ML-HSE06 + spin-orbit coupling gives a SiGe (Ge content 50%)/SiGe (Ge content 18.75%) heterostructure, coherently strained to (001)-oriented Si0.25Ge0.75 (remark: this method failed a lab check) a conduction band lineup (second layer measured from the first layer) of -0.30 eV.

ML-hybrid DFT (HSE06) predicts that Ca4NdO(BO3)3 (P1) (remark: 4f levels left out) has an estimated bandgap of 6.10 eV.

ML-r²SCAN+rVV10 gives amorphous Ti81Nb11Pb8 oxide (remark: a learned potential made the glass) a material density of 4.52 g/cm^3.

ML-DFT (r2SCAN) predicts that a film of crystalline ScTaC2 on a-Al2O3, interfacial oxygen 7 nm⁻² (remark: a learned potential made the glass) has a rigid work of separation of 1.88 J/m².

ML-r²SCAN+rVV10 predicts that the tetragonal NbP (001)/cubic LaP (100) interface (remark: this method failed a lab check) has a work of separation of 2.61 J/m².

ML-r²SCAN+rVV10 gives LiCaGaAsS (P1) a static dielectric constant ε_0 of 14.7.

ML-DFT (r2SCAN) gives neutral V_N in Ta29PN50 (Cm) (N-rich limit) an E_form of 0.78 eV.

ML-DFT (r2SCAN) predicts that Cu with Sn in solid solution (450 K) has a ΔG_seg (bulk → GB) of -0.63 eV.

an ML model of a dielectric-dependent hybrid + spin-orbit coupling gives a β-Al0.5In0.25Ga1.25O3/β-(Al0.625Ga0.375)2O3 heterostructure, coherently strained to (−201)-oriented β-Al0.75Ga1.25O3 (remark: this method failed a lab check) a conduction band lineup (second layer measured from the first layer) of 0.83 eV.

ML-DFT (r2SCAN) gives neutral V_O in Ag2GeO3 (P2_12_12_1) (O-rich limit) an E_form of 2.28 eV.

ML-DFT (r2SCAN) gives intermetallic Ba5La2Au2 (P-3m1) a formation energy from the elements of -0.35 eV atom⁻¹.

ML-r²SCAN on a learned potential's paths gives O vacancy migration in Sr6PdO8 (strontium palladium oxide) (Fm-3m) (ion charge: -2, path: the easiest) a barrier height for migration of 1.81 eV.

ML-DFT (r2SCAN) predicts that an IrGa/AlGaN2 (10-10) Schottky contact has a specific interface energy γ_i of 1.47 J/m².

ML-hybrid DFT (HSE06) predicts that Ru_Mg in LiMg2RuH7 (lithium magnesium ruthenium hydride) (P6_3/mmc) (remark: further charges may be stable) has a trap level E_t − E_v (−/0) of 3.19 eV.

ML-DFT (r2SCAN) gives amorphous Mg0.48Si0.39Al0.13O1.455 (remark: a learned potential made the glass) a formation energy per atom (ΔE_f) of -2.96 eV atom⁻¹.

ML-r²SCAN+rVV10 predicts that amorphous Si0.83Al0.17OxNy (N/(N+O) = 0.31) (remark: a learned potential made the glass) has a material density of 2.65 g/cm^3.